Estimated by a model fitted to DFT

compound	functional	work of separation [J/m²]
P3̄1m CaSb₂O₆ (101̄2)/R3̄c LaAlO₃ (011̄2) stack	ML-predicted r2SCAN+rVV10	1.75
Pm3̄m FeNi₃ (100)/Fm3̄m Au (111) stack	ML-predicted r2SCAN+rVV10	3.54
Pm3̄m ScPd₃ (111)/Pm3̄m HfIr₃ (111) stack	ML-predicted r2SCAN+rVV10	4.86
F4̄3m TiPtSn (110)/Pnma SnS (100) stack	ML-predicted r2SCAN+rVV10	1.37